At the ML-r2SCAN+U level, Mn(SO4)2 in No. 147 shows a hole effective mass m_h* of 9.6 m₀.
At the ML-DFT-r2SCAN level, Ba5Ta2O9Cl2 in No. 194 shows a hole effective mass m_h* of 3.09 m₀.
At the ML-r2SCAN+U level, GdSc5CO7 in No. 220 shows a hole effective mass m_h* of 2.46 m₀.
At the ML-r2SCAN+rVV10 level, RbC2N2F3 in No. 59 shows a hole effective mass m_h* of 7.8 m₀.
At the ML-r2SCAN+U level, BaMn3Fe26O43 in No. 63 shows a hole effective mass m_h* of 5.9 m₀.
At the ML-r2SCAN+U level, Ru2ZnO6 in No. 174 shows a hole effective mass m_h* of 2.75 m₀.
At the ML-r2SCAN+rVV10 level, K10O3Br4 in No. 139 shows a hole effective mass m_h* of 1.76 m₀.
According to ML-r2SCAN+U, CaCoSbO5 in No. 15 has a hole effective mass m_h* of 3.7 m₀.
According to ML-r2SCAN+rVV10, Sr3HfUAgAsS10 in No. 5 has a hole effective mass m_h* of 3.08 m₀.
At the ML-r2SCAN+U+rVV10 level, TlNiCl3 in No. 139 shows a hole effective mass m_h* of 1.77 m₀.
At the ML-DFT-r2SCAN level, BaCa(SeO4)2 in P-3m1 shows a hole effective mass m_h* of 3.9 m₀.
At the ML-r2SCAN+U level, CaMgCrO4F in No. 15 shows a hole effective mass m_h* of 12.8 m₀.
According to ML-r2SCAN+rVV10, C16H11ClN2OS2 in No. 2 has a hole effective mass m_h* of 8.0 m₀.
According to ML-r2SCAN+rVV10, K2PtCl3F in No. 38 has a hole effective mass m_h* of 4.1 m₀.
At the ML-DFT-r2SCAN level, ordered Cs1.5K0.5HfO3 in No. 73 shows a hole effective mass m_h* of 4.4 m₀.
According to ML-r2SCAN+rVV10, Sr3Se2S in Immm has a hole effective mass m_h* of 0.77 m₀.
According to ML-HSE06 with spin-orbit coupling where it matters, averaged at 300 K, over all directions, RbK2InBr4 in No. 10 has an avg. m_h* at the HSE06 level of 3.6 m₀.
According to ML-DFT-r2SCAN, BaTi3Nb4O17 in Cmcm has a hole effective mass m_h* of 4.1 m₀.
At the ML-r2SCAN+rVV10 level, C2N2 in No. 205 shows a hole effective mass m_h* of 6.5 m₀.
According to ML-r2SCAN+rVV10, KSnNpSe3 in No. 63 has a hole effective mass m_h* of 1.31 m₀.
At the ML-r2SCAN+rVV10 level, Y3Ga3Si2Te12 in No. 111 shows a hole effective mass m_h* of 1.16 m₀.
According to ML-DFT-r2SCAN, RbBa2TcO4 in No. 121 has a hole effective mass m_h* of 7.8 m₀.
According to ML-DFT-r2SCAN, Hf3Ge2S8 in No. 12 has a hole effective mass m_h* of 0.71 m₀.
According to ML-DFT-r2SCAN, ZnCrTcO6 in No. 149 has a hole effective mass m_h* of 4.0 m₀.
According to ML-r2SCAN+rVV10, SrCaMgCl6 in No. 163 has a hole effective mass m_h* of 4.4 m₀.
At the ML-r2SCAN+rVV10 level, H37C23N3O4 in No. 44 shows a hole effective mass m_h* of 13.0 m₀.
According to ML-DFT-r2SCAN, Na2SnHfS4 in No. 10 has a hole effective mass m_h* of 0.41 m₀.
According to ML-DFT-r2SCAN, Na2O in P42/mnm has a hole effective mass m_h* of 5.0 m₀.
At the ML-DFT-r2SCAN level, Fr2NaAlF6 in No. 166 shows a hole effective mass m_h* of 15.6 m₀.
According to ML-r2SCAN+rVV10, C8H20Br2N2 in No. 44 has a hole effective mass m_h* of 5.4 m₀.
At the ML-DFT-r2SCAN level, MgZr(AsO4)2 in No. 160 shows a hole effective mass m_h* of 3.3 m₀.
According to ML-r2SCAN+rVV10, Rb2Tc2WCl5O8 in No. 107 has a hole effective mass m_h* of 9.7 m₀.